Surrogate-model predictions

ML-r2SCAN+rVV10 gives Fm-3m PaN(100) on P4/mmm FeNi(001) a work of separation of 4.05 J m-2.
ML-r2SCAN+rVV10 predicts that Fe(110) on VB(111) (CrB structure) (remark: this method has passed no lab check, and failed one on pairs that react) has a work of separation of 5.09 J m-2.